Values estimated by a neural network for real and hypothetical materials (not simulated directly):

Within ML-r²SCAN+D4, SrAl2S4 [Fddd] is found to have a formation energy of -1.72 eV per atom. Within ML-r2SCAN, Ag8Cu3Ti3Sr18 [Cm, no. 8] is found to have a resistivity at 300 K of 128 μΩ cm. Within ML-r²SCAN+D3, melt-quenched amorphous germanium-antimony-selenium (14 at.% Ge, 28 at.% Sb and 58 at.% Se) (remark: a learned potential made the glass) is found to have an estimated gap without tail states of 1.54 eV. Within ML-r2SCAN, the (111) surface of Sc4PtZn [F-43m] is found to have a surface energy of 1.39 J/m². Within an ML model of a dielectric-dependent hybrid with spin–orbit coupling, a Ba0.5Pb0.5HfO3/LaAl0.25Sc0.75O3 heterostructure, strained to SrTiO3 (001) (remark: this method failed a lab check) is found to have a hole barrier from the first layer into the second of 0.52 eV. BaLuAl3ZnPb2O12 [P-1] was studied in ML-r2SCAN, where its shear modulus equals 55 GPa. A vacancy on the O sublattice in TaBiLi2O6 [R3, no. 146] was studied in ML-HSE06 (remark: further charges may be stable), where its transition level above valence band (0/-1) equals 2.66 eV. amorphous nickel-aluminum (62 at.% Ni and 38 at.% Al) was studied in ML-r2SCAN (remark: a learned potential made the glass), where its density equals 6.62 g/cm³. The (111) surface of Lu6Al2N [Fm-3m] was studied in ML-r2SCAN, where its work function equals 3.81 eV. NiYP2 [P4/nmm, no. 129] was studied in ML-r2SCAN, where its formation energy equals -1.09 eV per atom. amorphous 72.4SiO2-19.5GeO2-8.1B2O3 (mol%) was studied in ML-r²SCAN+rVV10 (remark: a learned potential made the glass), where its density equals 2.45 g/cm³. The (01-18) surface of Cu6Ga [R-3m] was studied in ML-RPBE, where its adsorption energy of O by RPBE equals 0.55 eV. the lanthanum scandate (100)/calcium peroxide (001) heterointerface was studied in ML-r²SCAN+rVV10 with HSE06 band edges, where its valence offset (film less substrate) equals -0.14 eV. BL SnAsTe3 was studied in ML-r²SCAN+rVV10 (remark: this method failed a lab check), where its work of separation equals 0.349 J/m². a ScNi2Ga/AlGaN2(10-10) stack was studied in ML-r²SCAN with HSE06 band edges (remark: this method failed a lab check), where its electron barrier equals 1.72 eV. a Co4ZrLi(1 1 1) slab [F-43m, no. 216] was studied in ML-r2SCAN, where its work function equals 3.36 eV.